Estimates from a network trained on simulations for materials that may not exist (not simulated directly):

When Y₃GaS₂ (Immm) is calculated with ML-r2SCAN, the K is 78 GPa.
We ran ML-r2SCAN on AlZn3Pt (R3m) and found that its K is 122 GPa.
We ran ML-r2SCAN on FeTiN₂ (P3) and found that its K is 214 GPa.
We ran ML-r2SCAN on Ta₂W₃Sn (P4/nmm) and found that its K is 198 GPa.
We ran ML-r2SCAN on Mn4C3N (R-3m) and found that its K is 259 GPa.
When Sr₁₀As₂Pd₂Rh₃ (Fddd) is calculated with ML-r2SCAN, the K is 37 GPa.
When YSbO₄ (P2₁/c) is calculated with ML-r2SCAN, the K is 149 GPa.
We ran ML-r2SCAN on YRu₄Si₁₂ (Im3̄) and found that its K is 165 GPa.
We ran ML-r2SCAN on La₉Sc₃O₂ (P3̄m1) and found that its K is 40 GPa.
We ran ML-r2SCAN on Rb2NaCo(CGa)6 (P21/c) and found that its K is 62 GPa.
When V₅Pt₄P₄ (I4/m) is calculated with ML-r2SCAN, the K is 196 GPa.
We ran ML-r²SCAN+U on LaInTeO6 (P42nm) and found that its K is 146 GPa.